formula & space group & system & method & remark & result \\
\hline
amorphous Ge–Sb–Te (10 at.% Ge, 9 at.% Sb and 81 at.% Te) & - & - & ML-HSE06 & a learned potential made the glass & predicted band gap (tail states excluded) 1.16 eV \\
monolayer HfS2 on As(01-12) & - & - & ML-r2SCAN+rVV10 with HSE06 band edges & this method failed a lab check & Φ$_{Bn}$ 0.25 eV \\
Fe5Hg & P-3m1 & (10-10) surface & ML-r2SCAN & - & γ$_{surf}$ 1.60 J/m^2 \\
monolayer α-In$_2$Se$_3$ (octahedral In down)/WSi$_2$(110) interface & - & - & ML-r2SCAN+rVV10 & - & unrelaxed work of separation W$_{sep}$ 1.44 J/m^2 \\